Surrogate-model predictions

Task: estimate the ML-predicted HSE06 result for Br on O's site next to Br on O's site in monoclinic HfO2 [P21/c] (remark: shallow levels aren't counted).
Answer: transition level (+4/+2) above E<sub>v</sub> 0.72 eV

Task: estimate the ML-estimated HSE06 result for a nearest-neighbor Mg<sub>Al</sub>–Li<sub>i</sub> pair in theta-Al<sub>2</sub>O<sub>3</sub> [C2/m] (remark: shallow levels aren't counted).
Answer: donor level (+1/0) above E<sub>v</sub> 0.12 eV

Task: estimate the ML-predicted HSE06 result for a nearest-neighbor Si<sub>C</sub>–Sn<sub>C</sub> pair in C [Fd-3m] (remark: shallow levels aren't counted).
Answer: donor level (+1/0) above E<sub>v</sub> 1.18 eV

Task: estimate the surrogate HSE06 result for a nearest-neighbor Be<sub>In</sub>–Sr<sub>In</sub> pair in c-In<sub>2</sub>O<sub>3</sub> (remark: shallow levels aren't counted).
Answer: double acceptor level (-1/-2) above E<sub>v</sub> 1.8 eV

Task: estimate the ML-estimated HSE06 result for interstitial Na next to interstitial Si in diamond cubic Si [Fd-3m] (remark: shallow levels aren't counted).
Answer: acceptor level (0/-1) above E<sub>v</sub> 0.93 eV

Q: What does ML-predicted HSE06 give for a nearest-neighbor Mo<sub>Ga</sub>–P<sub>O</sub> pair in beta-Ga<sub>2</sub>O<sub>3</sub> [C2/m] (remark: shallow levels aren't counted)?
A: The triple donor level (+3/+2) above E<sub>v</sub> is 1.32 eV.

Q: What does surrogate HSE06 give for a nearest-neighbor As<sub>O</sub>–Cu<sub>Y</sub> pair in cubic O<sub>3</sub>Y<sub>2</sub> (remark: shallow levels aren't counted)?
A: The transition level (+5/+4) above E<sub>v</sub> is 0.54 eV.

Q: What does surrogate HSE06 give for a nearest-neighbor Ge<sub>Si</sub>–Cr<sub>i</sub> pair in α-quartz O<sub>2</sub>Si (remark: shallow levels aren't counted)?
A: The acceptor level (0/-1) above E<sub>v</sub> is 7.02 eV.